# Neural-network predictions for known or invented materials (not calculations)

crystal, functional, work of adhesion W_adh for rigid separation [J m-2]
Sn (101)/1L-PtSe₂, ML-r2SCAN+rVV10, 0.48
ZrSiS/1L-InSe, ML-r2SCAN+rVV10, 0.30
Ag (111)/1L-Bi₂Se₃, ML-r2SCAN+rVV10, 0.78
IrTe₂/1L-HfSe₂, ML-r2SCAN+rVV10, 0.28
monolayer BiOCl on Tl(0001), ML-r2SCAN+rVV10, 0.33
Ti₂CCl₂/1L-WSSe (Se side down), ML-r2SCAN+rVV10, 0.29
MoSi₂ (110)/1L-BiOBr, ML-r2SCAN+rVV10, 0.51
NiSi₂ (111)/1L-GaSe, ML-r2SCAN+rVV10, 0.32